Neural-network predictions for materials that may not exist.

| Formula | Space group | Case | Method | Remark | Result |
|---|---|---|---|---|---|
| Hf<sub>2</sub>VN<sub>4</sub> | R3m | - | ML-r²SCAN | - | G 100 GPa |
| BaSr<sub>3</sub>Sb<sub>2</sub>O | I4mm | - | ML-r²SCAN | - | G 26.6 GPa |
| Tl2BaTa2O7 | I4/mmm | (101) surface | ML-r²SCAN | - | E<sub>vac</sub> − E<sub>VBM</sub> 5.14 eV |
| amorphous C57Si43 at 2.772 g/cm³ | - | - | ML-r²SCAN+rVV10 | a learned potential made the glass | energy of formation ΔE<sub>f</sub> 0.30 eV/atom |
| film of Ba<sub>2</sub>CaWO<sub>6</sub>(110) [I4/m] on CaGeN<sub>2</sub>(001) [I-42d] | - | - | ML-r²SCAN+rVV10 with HSE06 band edges | - | valence band offset E<sub>v</sub>(Ba<sub>2</sub>CaWO<sub>6</sub>) − E<sub>v</sub>(CaGeN<sub>2</sub>) -1.92 eV |
| Cs2HfMgSb2S9 | Pna21 | - | ML-r²SCAN | - | K<sub>0</sub> 21.2 GPa |
| Sc<sub>2</sub>FPtGe<sub>4</sub> | Amm2 | - | ML-r²SCAN | - | heat of formation -1.03 eV/atom |
| Ba<sub>3</sub>CuPtS<sub>6</sub> | R-3c | - | ML-HSE | - | predicted energy band gap 0.00 eV |
| Bi(BrO<sub>3</sub>)(SeO<sub>4</sub>) | P2<sub>1</sub>/c | - | ML-r²SCAN+rVV10 | - | predicted energy band gap 3.67 eV |
| solid solution of oxygen in titanium at a temperature of 900 K | - | - | ML-r²SCAN | - | free energy change per solute atom on segregation from the bulk to grain boundaries -0.07 eV |
| Y3RuB7 | Cmcm | - | ML-r²SCAN | - | heat of formation -0.68 eV/atom |
| single-layer WSi<sub>2</sub>N<sub>4</sub> in contact with Cu(110) | - | - | ML-r²SCAN+rVV10 with HSE06 band edges | this method failed a lab check | electron barrier height 0.46 eV |